Learned estimates of DFT results (not first-principles results):

## monolayer MoTe2 on Cu3Au(111)
ML-r2SCAN+rVV10 with HSE06 band edges results
remark: this method failed a lab check
n-type barrier height: 0.54 eV

## zinc(10-10)–single-layer palladium diselenide interface
ML-r2SCAN+rVV10 with HSE06 band edges results
remark: this method failed a lab check
n-type barrier height: 0.78 eV

## RbSiTe2 (P1)
ML-HSE06 results
high-frequency dielectric constant: 4.79

## CoNaO4Ta (C2/m)
ML-r2SCAN+U results
static dielectric constant κ: 14.0